Surrogate-model predictions

crystal; case; theory; result
zinc oxide; complex formed by a P substitutional on O and a Zn vacancy; ML-estimated HSE06; pairing energy ((P(O)-V(Zn))^+1 formed from P(O)^+1 + V(Zn)^0, energy cost of separating the pair) 4.38 eV
2H-tungsten diselenide; complex formed by a Lu substitutional on W and a P substitutional on W; ML-estimated HSE06; pairing energy ((Lu(W)-P(W))^0 formed from Lu(W)^0 + P(W)^0, energy cost of separating the pair) 1.01 eV